Surrogate-model predictions

surrogate r2SCAN+rVV10 gives α-Ti₃AlC₂(0001)/cubic InP(111)A (remark: this method failed a lab check: work of separation) a work of separation W_sep of 3.3 J m-2.
surrogate r2SCAN+rVV10 gives pyrite-type RuTe₂(110)/cubic GaN(110) a work of separation W_sep of 0.9 J m-2.
surrogate r2SCAN+rVV10 gives hexagonal Ti₂InN(0001)/tetragonal Sr₂TiO₄(001) (remark: this method failed a lab check: work of separation) a work of separation W_sep of 1.2 J m-2.
surrogate r2SCAN+rVV10 predicts that D03 Fe₃Si(110)/orthorhombic PtF₄(100) (remark: this method failed a lab check: work of separation) has a work of separation W_sep of 3.3 J m-2.
surrogate r2SCAN+rVV10 predicts that Pm-3m YbPd(110) on I-42d ZnSnAs2(110) (remark: this method failed a lab check: work of separation) has a work of separation W_sep of 1.9 J m-2.
surrogate r2SCAN+rVV10 gives cubic FeNi₃(111)/C49 ZrSi₂(010) a work of separation W_sep of 4.7 J m-2.
surrogate r2SCAN+rVV10 predicts that hexagonal Nb₃S₄(101̄0)/rock-salt KI(100) (remark: this method failed a lab check: work of separation) has a work of separation W_sep of 0.6 J m-2.
surrogate r2SCAN+rVV10 predicts that orthorhombic FeB(110)/cubic SrMg(100) has a work of separation W_sep of 2.4 J m-2.
surrogate r2SCAN+rVV10 gives fcc Pt(110)/tetragonal Pr₂O₂Te(103) (remark: this method failed a lab check: work of separation) a work of separation W_sep of 2.1 J m-2.
surrogate r2SCAN+rVV10 predicts that tetragonal BaMoO₄(001)/rhombohedral LaAlO₃(011̄2) has a work of separation W_sep of 1 J m-2.
surrogate r2SCAN+rVV10 gives β-W(110)/cubic SrTl(100) a work of separation W_sep of 2.7 J m-2.
surrogate r2SCAN+rVV10 predicts that Pm-3m Cu3Au(110) on Fm-3m Li3Sb(110) (remark: this method failed a lab check: work of separation) has a work of separation W_sep of 1.8 J m-2.
surrogate r2SCAN+rVV10 gives P-6m2 MoC(11-20) on Cmc21 Si2N2O(010) (remark: this method failed a lab check: work of separation) a work of separation W_sep of 3.5 J m-2.
surrogate r2SCAN+rVV10 gives P63mc MoN(10-10) on Pm-3m KMnF3(100) (remark: this method failed a lab check: work of separation) a work of separation W_sep of 1.8 J m-2.
surrogate r2SCAN+rVV10 predicts that cubic Mo₃Si(111)/hexagonal Zr₃Al₃C₅(0001) has a work of separation W_sep of 3.6 J m-2.
surrogate r2SCAN+rVV10 gives hexagonal Tm(0001)/orthorhombic RuGa₂(001) (remark: this method failed a lab check: work of separation) a work of separation W_sep of 3.5 J m-2.